Estimates, from a fitted model

Table. ML-estimated bandgap [electron volts].
Mn1.1Zn0.9SiO4 (Pnma, #62) = 4.65
Ag3Te2 = 0.43
PSI = 2.31
Hg0.99Zn0.01S = 1.58
Ho3O19Ta7 = 2.45
KNbO3Tl = 2.68
Ni4O7SrV = 1.90
Be6CuFeS14Si3 = 2.40
CsZr0.84W1.16O6 = 3.69
O3WY (Pnma, #62) = 0.85
GaO8Sr4Ta (Cmmm, #65) = 4.41
LiBr0.5F0.5 = 8.17
Zn0.95Ni0.05S = 3.32
BaP2Ta2O11 = 4.03
CdAl1.84In0.16Se4 = 2.91
AlS2Tl = 2.74
Al0.86Ga0.14Sb0.441As0.559 = 1.54
FeBa3Se4Cl = 1.34
K2PdI6 = 1.11
FeSb2S3.6O0.4 = 0.95
CuP15 = 1.34
CuIn0.8Ga0.2S2 = 1.60
InGeS3 = 2.20
Lu0.4Tb0.6PO4 = 8.08
In2O6SnTl2 = 2.75
As2NdRb3S8 = 2.30
AgGaMg2Te4 = 1.90
Ga17.81Bi8.19S38 = 1.83
AuO3V = 1.85
CeHO (P6_3/mmc, #194) = 2.06
OsAl0.03B0.97S = 1.21
Zn0.41Cd0.59Te = 1.82